Machine-learning estimates, not calculations

According to surrogate HSE, a pair made of an interstitial vanadium atom and hafnium-site aluminum in monoclinic hafnium dioxide has a binding energy (positive if they attract) (Al_Hf(-1) + vanadium_i(-1) → Al_Hf–vanadium_i(-2)) of 0.34 eV. According to estimated HSE, a pair made of an interstitial chromium atom and silicon-site zirconium (Cr_i–Zr_Si) in low quartz (silicon dioxide) has a binding energy (positive if they attract) (Fermi level at the valence band's top) of 0.41 eV. According to ML-HSE, a pair made of an interstitial lithium atom and gallium-site tungsten (Li_i–W_Ga) in gallium(III) nitride has a binding energy (positive if they attract) (Fermi level at the valence band's top) of -1.36 eV. According to ML-predicted HSE, a pair made of an interstitial lithium atom and a gallium self-interstitial (Li_i–Ga_i) in monoclinic gallia has a binding energy (positive if they attract) (Ga_i(+1) + Li_i(+1) + 2 e⁻ → Ga_i–Li_i(0)) of -0.02 eV. According to surrogate HSE, a pair made of silicon-site antimony and silicon-site lithium (Sb_Si–Li_Si) in sinoite (disilicon dinitride oxide) has a binding energy (positive if they attract) (Li_Si(-3) + Sb_Si(-1) → Li_Si–Sb_Si(-4)) of -0.95 eV. At the estimated HSE level, a pair made of carbon-site sulfur and silicon-site silver (S_C–Ag_Si) in 4H-silicon carbide shows a binding energy (positive if they attract) (Ag_Si(-2) + S_C(+2) → Ag_Si–S_C(0)) of 2.75 eV. According to ML-HSE, a pair made of oxygen-site carbon and zirconium-site boron (C_O–B_Zr) in m-zirconium oxide has a binding energy (positive if they attract) (B_Zr(-1) + C_O(+6) → B_Zr–C_O(+5)) of 3.82 eV. At the ML-estimated HSE level, a pair made of a substitutional tin impurity and a substitutional ruthenium impurity (Sn_Ge–Ru_Ge) in germanium shows a binding energy (positive if they attract) (Ru_Ge(0) + Sn_Ge(0) → Ru_Ge–Sn_Ge(0)) of 0.09 eV. At the surrogate HSE level, P on O's site next to Zn on Al's site in theta-Al2O3 (space group C2/m) shows a binding energy (positive if they attract) (P_O(-1) + Zn_Al(-1) → P_O–Zn_Al(-2)) of -0.39 eV. At the estimated HSE level, a pair made of boron-site yttrium and boron-site silicon (Y_B–Si_B) in c-boron nitride shows a binding energy (positive if they attract) (Fermi level at the valence band's top) of -0.36 eV. According to estimated HSE, a pair made of silicon-site tin and silicon-site carbon (Sn_Si–C_Si) in zincblende Si0.5Ge0.5 (chemically ordered alloy) has a binding energy (positive if they attract) (C_Si(0) + Sn_Si(0) → C_Si–Sn_Si(0)) of 0.15 eV. At the surrogate HSE level, a pair made of an interstitial copper atom and arsenic-site silicon (Cu_i–Si_As) in gallium(III) arsenide shows a binding energy (positive if they attract) (Si_As(-1) + Cu_i(+1) → Si_As–Cu_i(0)) of 0.55 eV. According to ML-predicted HSE, a pair made of aluminum-site tin and aluminum-site boron (Sn_Al–B_Al) in aluminum nitride has a binding energy (positive if they attract) (B_Al(+1) + Sn_Al(+1) → B_Al–Sn_Al(+2)) of -0.33 eV. At the surrogate HSE level, a pair made of an interstitial nickel atom and an interstitial hydrogen atom (Ni_i–H_i) in silicon shows a binding energy (positive if they attract) (H_i(+1) + Ni_i(0) → H_i–Ni_i(+1)) of 0.26 eV. At the estimated HSE level, a pair made of strontium-site lithium and strontium-site arsenic (Li_Sr–As_Sr) in tetragonal strontium titanium oxide shows a binding energy (positive if they attract) (As_Sr(+1) + Li_Sr(-1) → As_Sr–Li_Sr(0)) of 0.19 eV. According to ML-HSE, a pair made of an interstitial sodium atom and a substitutional nitrogen impurity (Na_i–N_C) in cubic diamond (carbon) has a binding energy (positive if they attract) (N_C(0) + Na_i(+1) → N_C–Na_i(+1)) of 0.83 eV. At the ML-predicted HSE level, a pair made of an interstitial carbon atom and indium-site aluminum (C_i–Al_In) in indium(III) phosphide shows a binding energy (positive if they attract) (Al_In(0) + C_i(0) → Al_In–C_i(0)) of 0.49 eV. At the ML-predicted HSE level, a pair made of an interstitial manganese atom and indium-site yttrium (Mn_i–Y_In) in IGZO (space group P2/m) (chemically ordered alloy) shows a binding energy (positive if they attract) (Y_In(0) + Mn_i(0) → Y_In–Mn_i(0)) of 0.15 eV. At the ML-estimated HSE level, B on Hf's site next to Na on Zr's site in HfZrO4 (space group Pc) (an ordered alloy) shows a binding energy (positive if they attract) (Fermi level at the conduction band's bottom) of -0.44 eV. According to estimated HSE, a pair made of oxygen-site selenium and magnesium-site iron (Se_O–Fe_Mg) in magnesia has a binding energy (positive if they attract) (Fe_Mg(+1) + Se_O(0) → Fe_Mg–Se_O(+1)) of 0.53 eV. At the estimated HSE level, a pair made of an interstitial carbon atom and silicon-site hafnium (C_i–Hf_Si) in β-silicon nitride shows a binding energy (positive if they attract) (between neutral defects) of 0.77 eV. According to estimated HSE, a pair made of zinc-site niobium and zinc-site calcium (Nb_Zn–Ca_Zn) in zinc telluride has a binding energy (positive if they attract) (Ca_Zn(0) + Nb_Zn(+1) → Ca_Zn–Nb_Zn(+1)) of 0.11 eV. At the surrogate HSE level, Mo on La's site next to Te on O's site in hexagonal La2O3 (space group P-3m1) shows a binding energy (positive if they attract) (Mo_La(+3) + Te_O(+2) → Mo_La–Te_O(+5)) of 0.32 eV. At the estimated HSE level, Li on Zn's site next to Lu on Zn's site in wurtzite ZnO (space group P63mc) shows a binding energy (positive if they attract) (Li_Zn(-1) + Lu_Zn(+1) → Li_Zn–Lu_Zn(0)) of 0.6 eV.